All values below are estimates from a machine-learned model of what the named method would give, not calculations or measurements. Some random noise has been added.

The estimated DFT (r2SCAN) data give the minimum segregation energy (interface minus semiconductor interior, at the most favourable site) for a single arsenic atom replacing Ge in the interfacial region of amorphous Sc0.9Si0.1O1.55/Ge(100) (remark: an idealized interface; a learned potential made the glass) as about -0.67 eV.
In this work, the segregation energy (energy change on moving the dopant from inside the semiconductor to its most stable interface site) for an extra vanadium atom between lattice sites at the HfSi (FeB type)/SiGe(110) interface (remark: an idealized interface) at the estimated DFT (r2SCAN) level is about -2.7 eV.
With estimated DFT (r2SCAN), the bulk-to-interface segregation energy for ZrSi on Ge(100) with substitutional tellurium at the interface (remark: an idealized interface) is about -2.65 eV.
Turning to the ScRu/Si(100) heterointerface hosting substitutional tellurium (remark: an idealized interface), the estimated DFT (r2SCAN) minimum segregation energy (interface minus semiconductor interior, at the most favourable site) amounts to -1.43 eV.
Applied to one hydrogen atom in an interstitial position in the interfacial region of amorphous La0.6Sc0.4O1.5/SiGe(100) (remark: an idealized interface; a learned potential made the glass), estimated DFT (r2SCAN) gives the interface segregation energy (referenced to the dopant inside the semiconductor, negative if the best interface site attracts it) as -0.6 eV.
Question: For indium occupying one Si site where ErBi (relaxed from COD 1539423) meets Si(110) (remark: an idealized interface), what is the bulk-to-interface segregation energy in estimated DFT (r2SCAN)? Answer: -1.70 eV.
The estimated DFT (r2SCAN) result for the interfacial dopant segregation energy of an interstitial cobalt atom at the interface of Nb3Ge on Si(100) (remark: an idealized interface) is about -1.9 eV.
For a system consisting of RhSi (FeSi type) on Ge(100) with substitutional antimony on the Ge site at the interface (remark: an idealized interface), the estimated DFT (r2SCAN) bulk-to-interface segregation energy is about -1.43 eV.
Using estimated DFT (r2SCAN), we find that the minimum segregation energy (interface minus semiconductor interior, at the most favourable site) for an interstitial titanium atom at an interface site in the NiSi2/Ge(110) stack (remark: an idealized interface) is -3.36 eV.
System: the vanadium interstitial where VNi2 meets Ge(100) (remark: an idealized interface); functional: estimated DFT (r2SCAN); dopant segregation energy (best interface site relative to the semiconductor interior, negative if the interface is preferred): -2.87 eV.
Estimated energy of segregation (dopant at the optimal interface site minus dopant in the semiconductor) for nitrogen occupying one Ge site at an interface site in the Ti/Ge(100) stack (remark: an idealized interface) (estimated DFT (r2SCAN)): -4.32 eV.
Q: What is the estimated DFT (r2SCAN) best-site segregation energy (interface minus semiconductor interior) for the boron interstitial at the interface of Ge(100) with an overlayer of amorphous PrYO3 (remark: an idealized interface; a learned potential made the glass)? A: -3.4 eV.
In the case of molybdenum at an interstitial site sitting between the CoSi film and the Ge(100) surface (remark: an idealized interface), the segregation energy (best interface site versus semiconductor bulk, negative values favour pile-up) from estimated DFT (r2SCAN) is -2.9 eV.
Q: What is the estimated DFT (r2SCAN) segregation energy (final minus initial energy as the dopant leaves the semiconductor interior for the best interface site) for one hydrogen atom in an interstitial position at the buried interface of MoAl5-covered Ge(111) (remark: an idealized interface)? A: -1.0 eV.
We consider one palladium atom in an interstitial position placed at the amorphous TiO2-on-Ge(100) interface (remark: an idealized interface; a learned potential made the glass), for which the estimated DFT (r2SCAN) segregation energy (minimum dopant energy over interface sites minus its energy within the semiconductor) is about -0.77 eV.
For an interstitial hafnium atom at the buried interface of V5Si3-covered Ge(100) (remark: an idealized interface), estimated DFT (r2SCAN) gives the segregation energy (dopant energy at the best interface site minus that inside the semiconductor) as -3.4 eV.
Note on the tin-on-Si substitution at the buried interface of VIr (relaxed from COD 2310206)-covered Si(100) (remark: an idealized interface): segregation energy per dopant atom with estimated DFT (r2SCAN) is about -0.19 eV.
We report the estimated DFT (r2SCAN) dopant segregation energy (positive if the dopant prefers the semiconductor interior to every interface site) for one titanium atom in an interstitial position at the buried interface of amorphous Lu0.8Nb0.2O1.7-covered Ge(100) (remark: an idealized interface; a learned potential made the glass) as -3.6 eV.
